a-Si0.57Zr0.43O1.74N0.17
functional: ML-r²SCAN
remark: a learned potential made the glass
static dielectric constant: 10.1

SrCaSi in Pnma, Pr on Sr's site
functional: ML-r²SCAN with HSE06 band edges
remark: further charges may be stable; 4f levels left out
(0/+) donor level above the valence band: 0.86 eV

Al0.125Ga0.875P/In0.0625Al0.9375P on In0.6875Al0.3125P(001)
functional: ML-HSE06 + SOC
remark: this method failed a lab check
valence-band offset (first layer minus the second layer): 0.49 eV

AgGe2Te3 in No. 2
functional: ML-r²SCAN+rVV10
ΔE_f: -0.02 eV per atom

AlF3 in Cmcm, interstitial H
functional: ML-HSE06
remark: further charges may be stable
(0/+) donor level above the valence band: 6.99 eV

Ba2CdBiSb in No. 4, Cd–Ba exchange defect, charge: 0
functional: ML-r²SCAN+rVV10
site-exchange energy for two neighboring atoms: 2.17 eV

Rb2CdSiTe2Se2 in P1
functional: ML-r²SCANh
ε(0): 8.3

La2Pb3Zn8Al6(010) surface in No. 2
functional: ML-r²SCAN
surface energy γ: 0.68 J/m²